All values below are estimates from a machine-learned model of what the named method would give, not calculations or measurements. Some random noise has been added.

Entry for interstitial Al trapped by a monovacancy with one C substituted in its first shell in Si: ML-HSE06 trap binding energy (last interstitial only, all species neutral, positive if trapped) = 6.6 eV.
When the Co_i defect bound to a vacant site bordered by four Te in substitutional positions in Si (Fd-3m) (remark: all defects neutral) is treated with ML-HSE06, the interstitial-to-cluster binding energy is 0.9 eV.
We report the ML-HSE06 association energy (energy released on pairing, with all species neutral) for an interstitial Ag atom adjacent to W substituting for Si in SiGe, ordered as zinc blende (the real alloy is random) as about 1.2 eV.
Turning to silicon containing one B atom in an interstitial position attached to the vacancy-dopant cluster As3V, the ML-HSE06 attachment energy (one extra neutral interstitial joining a neutral cluster, positive if bound) amounts to about 4.8 eV.
For Li at an interstitial site next to a substitutional W atom in silicon (remark: all defects neutral), the pairwise binding energy expected from ML-HSE06 is 1.6 eV.
Result for a vacancy with one C on neighbouring lattice sites in silicon after capturing one vanadium atom in an interstitial position, ML-HSE06 level, interstitial detachment energy (cost of moving the added interstitial far from the cluster, all species neutral): 4.3 eV.
For a system consisting of the nearest-neighbour configuration of interstitial Nb and Y on the Si sublattice in Si, the ML-HSE06 binding energy (cost of moving the two defects far apart, all species neutral) is 2.1 eV.
Using ML-HSE06, we find that the interstitial trapping energy for germanium containing the Li_i defect attached to a single Zn3V defect (remark: all defects neutral) is 1.2 eV.
Method: ML-HSE06; property: trap binding energy (last interstitial only, all species neutral, positive if trapped); structure: the vacancy-centred N4V cluster in Si (Fd-3m) after capturing a single C interstitial; value: 1.7 eV.
What does ML-HSE06 give for the defect-defect binding energy of a single Mo atom replacing Ge immediately neighbouring one Si atom in place of a host Ge atom in germanium (remark: all defects neutral)? about -0.38 eV.
Q: What is the ML-HSE06 binding energy (neutral pair relative to its separate neutral parts, positive if bound) for the nearest-neighbour pair of Ta on the Si sublattice and one Hf atom in an interstitial position in SiGe (F-43m)? A: 1.44 eV.
The short answer is that the ML-HSE06 incremental interstitial binding energy for a vacancy with two Al on neighbouring lattice sites in Ge (Fd-3m) after capturing Hf at an interstitial site (remark: all defects neutral) is 2.7 eV.
ML-HSE06 predicts the neutral complex binding energy for Si containing Re occupying one Si site and S on a host lattice site as nearest neighbours to be about 2.0 eV.
Our ML-HSE06 estimate of the binding energy (cost of moving the two defects far apart, all species neutral) for C on the Si sublattice immediately neighbouring a single Mn interstitial in SiGe, ordered as zinc blende (the real alloy is random) is 1.32 eV.
In this work, the overall binding energy for a monovacancy with two Bi and one B substituted in its first shell in Ge (remark: all defects neutral) at the ML-HSE06 level is about 3.60 eV.
As for the complex formed when one Cu atom in an interstitial position joins a vacancy whose nearest neighbours include two Be in Ge (Fd-3m) (remark: all defects neutral), the interstitial-to-cluster binding energy with ML-HSE06 comes out at 2.5 eV.
Evaluating the neutral complex binding energy for the nearest-neighbour configuration of a single C atom replacing Ge and interstitial Cr in Ge with ML-HSE06 gives about 1.6 eV.
